Na2FeF4 (Cmmm) by ML-r2SCAN+U → lead of parallel spins over the best other order -2 meV per magnetic atom